crystal	space group	case	method	remark	result
In2LaN3	P61	(11-20) surface	ML-DFT-r2SCAN	-	ionization energy 4.04 eV
La7HoAg2Ru2	Pmma	-	ML-DFT-r2SCAN	-	formation energy -0.24 eV per atom
Sc3BiTe2	R-3m	-	ML-DFT-r2SCAN	-	phonon-limited resistivity at 300 K 34.9 μΩ cm
SrNi3Zn9	C2/m	-	ML-DFT-r2SCAN	-	shear modulus 39.1 GPa
(10-12) Re4N surface	P3121	-	ML-DFT-r2SCAN	-	surface energy 2.79 J/m²
ordered Ca0.5Sr0.5Mn2Ge2	P4/mmm	-	ML-DFT-r2SCAN	-	shear modulus 46.1 GPa
KNaBaSnS4	I-4	-	ML-r²SCAN+rVV10	-	formation energy -1.44 eV per atom
HfGe2O6	P-1	-	ML-DFT-r2SCAN	-	electron effective mass 0.48 electron masses
BaTa6O16	P-1	-	ML-r²SCANh	-	static dielectric constant 39.0
La8AuAl2	P-3	Au and La on each other's sites, charge: 0	ML-DFT-r2SCAN	-	energy to exchange two nearby atoms 1.04 eV
amorphous SiLaOxNy (Si:La = 93:7, O:N = 50:50)	-	-	ML-r²SCAN+rVV10	a learned potential made the glass	Young's modulus 150 GPa
(1 0 1) Pt5RuAs surface	P4/mmm	-	ML-DFT-r2SCAN	-	work function 5.06 eV
CaSb3S3Br5	Pm	-	ML-r²SCAN+rVV10	-	predicted band gap 1.73 eV
Ni12B5As	Immm	-	ML-r²SCAN, quasi-harmonic to first order	-	mean linear thermal expansion at 300 K by r2SCAN 10.6 10⁻⁶/K
CaTe(100) [Fm-3m]/Cu3NbS4(110) [P-43m] junction	-	-	ML-r²SCAN+rVV10 with HSE06 band edges	-	valence offset (film less substrate) 0.76 eV
Mg12Cu3Pd2Pt	P-6m2	-	ML-DFT-r2SCAN	-	formation energy -0.30 eV per atom